crystal	space group	case	functional	remark	result
ordered Cs0.5Li0.5MgP	P4mm	-	ML-r2SCAN+rVV10	-	mh* 0.88 mₑ
CdSe/In0.6875Ga0.3125As0.625Sb0.375 interface, strained to MgTe (001)	-	-	ML-HSE06+SOC	this method failed a lab check	valence band offset (CdSe relative to In0.6875Ga0.3125As0.625Sb0.375) -1.04 eV
YAl3C3	R3m	P-on-C substitution	ML-DD-RSH-CAM	further charges may be stable	(0/−) charge transition level above the VBM 1.16 eV
SnAs2	Pnma	-	ML-r2SCAN+rVV10, without spin-orbit coupling, over all directions	-	CBM effective mass 0.220 mₑ
HoRhIn5	F-43m	-	ML-DFT (r2SCAN)	-	bulk resistivity at room temperature 19.8 μΩ-cm
Ga0.375In0.625As/CdS interface, strained to MgTe (001)	-	-	ML-HSE06+SOC	this method failed a lab check	conduction band offset (CdS relative to In0.625Ga0.375As) 0.47 eV
Ti dissolved in Pt at 900 K	-	-	ML-DFT (r2SCAN)	-	free energy change per solute atom on segregation from the bulk to grain boundaries 0.04 eV
Y2MoO7	P2_1/c	-	ML-r2SCAN+rVV10	-	formation energy per atom -2.88 eV per atom
Sc	P6_3/mmc	dilute Ge impurity	ML-DFT (r2SCAN)	-	enthalpy of dissolution of the solute from its elemental form -1.61 eV
Cs3Ba2UO6	C2/m	-	ML-r2SCAN+U	-	CBM effective mass 1.04 mₑ
BaBiO(InO3)	Pnma	neutral In vacancy, In-rich	ML-DFT (r2SCAN)	-	formation enthalpy 7.05 eV
Zr2PdAu	I422	-	ML-DFT (r2SCAN)	-	bulk modulus B0 143 GPa
Cu3H4N3O3F8	Pmm2	-	ML-r2SCAN+rVV10	-	estimated band gap Eg 0.86 eV
Zr3Si2 on GaN(10-10)	-	-	ML-r2SCAN with HSE06 band edges	this method failed a lab check	n-SBH 0.77 eV
Y3Al2Sn2	Immm	-	ML-DFT (r2SCAN)	-	formation energy per atom -0.69 eV per atom
AgMoBr6	R-3m	-	ML-r2SCAN+U+rVV10	-	bulk modulus B0 21.0 GPa
BaCaCuO3	C2/m	-	ML-r2SCAN+rVV10	-	rigidity modulus 55 GPa
CdMn2UO6	P-1	-	ML-r2SCAN+U	-	CBM effective mass 10.9 mₑ
fcc In	-	dilute Cu impurity	ML-DFT (r2SCAN)	-	enthalpy of dissolution of the solute from its elemental form 0.72 eV
amorphous Al0.82Hf0.1Zr0.08OxNy (N/(N+O) = 0.67)	-	-	ML-r2SCAN+rVV10	a learned potential made the glass	energy of formation from the elements -2.00 eV per atom
Pr4Ni3Pd	Pmm2	-	ML-DFT (r2SCAN)	-	formation energy per atom -0.38 eV per atom
YRuIn2	Cmcm	-	ML-r2SCAN+rVV10	-	formation energy per atom -0.43 eV per atom
SrCu2GeS4	P3121	neutral S vacancy, S-rich	ML-DFT (r2SCAN)	-	formation enthalpy 2.05 eV
Tm3Pd3Ga8	Immm	(121) surface	ML-DFT (r2SCAN)	-	E_vac − EF 4.08 eV